Surrogate-model predictions

Q: What does surrogate DFT-r2SCAN give for vacancy-mediated N diffusion on the S sublattice in zinc-blende ZnS (q=+1)?
A: The migration barrier is 2.02 eV.